crystal	method	remark	result
junction between ZnSe and Si₀.₁₈₇₅Ge₀.₈₁₂₅ on a (001) AlAs₀.₉₃₇₅P₀.₀₆₂₅ substrate	ML-HSE06 + SOC	this method failed a lab check	conduction band offset ΔE_c (positive if lower in ZnSe) -0.01 eV
junction between Hg₀.₆₂₅Mg₀.₃₇₅Se and Al₀.₆₈₇₅Ga₀.₃₁₂₅As₀.₈₇₅P₀.₁₂₅ on a (001) ZnTe substrate	ML-HSE06 + SOC	this method failed a lab check	conduction band offset ΔE_c (positive if lower in Hg₀.₆₂₅Mg₀.₃₇₅Se) 0.92 eV
junction between In₀.₆₂₅Al₀.₃₇₅P and InAs₀.₂₅P₀.₇₅ on a (110) GaAs substrate	ML-HSE06 + SOC	this method failed a lab check	conduction band offset ΔE_c (positive if lower in In₀.₆₂₅Al₀.₃₇₅P) -0.45 eV
junction between In₀.₇₅Ga₀.₂₅P and In₀.₆₈₇₅Al₀.₂₅Ga₀.₀₆₂₅As₀.₅P₀.₅ on a (001) GaSb substrate	ML-HSE06 + SOC	this method failed a lab check	conduction band offset ΔE_c (positive if lower in In₀.₇₅Ga₀.₂₅P) 0.08 eV
junction between Al₀.₃₁₂₅Ga₀.₆₈₇₅Sb and AlSb on a (110) InAs substrate	ML-HSE06 + SOC	this method failed a lab check	conduction band offset ΔE_c (positive if lower in Al₀.₃₁₂₅Ga₀.₆₈₇₅Sb) 0.10 eV
Al0.5Ga0.5P/Al0.375Ga0.625As on In0.1875Ga0.8125As(110)	ML-HSE06 + SOC	this method failed a lab check	conduction band offset ΔE_c (positive if lower in Al₀.₅Ga₀.₅P) 0.18 eV
junction between Zn₀.₂₅Mg₀.₇₅Se and Al₀.₁₈₇₅Ga₀.₈₁₂₅As₀.₇₅Sb₀.₂₅ on a (001) AlAs substrate	ML-HSE06 + SOC	this method failed a lab check	conduction band offset ΔE_c (positive if lower in Zn₀.₂₅Mg₀.₇₅Se) -0.07 eV
junction between In₀.₁₈₇₅Al₀.₈₁₂₅Sb and In₀.₁₂₅Al₀.₃₇₅Ga₀.₅Sb on a (001) In₀.₈₇₅Al₀.₁₂₅As substrate	ML-HSE06 + SOC	this method failed a lab check	conduction band offset ΔE_c (positive if lower in In₀.₁₈₇₅Al₀.₈₁₂₅Sb) 0.00 eV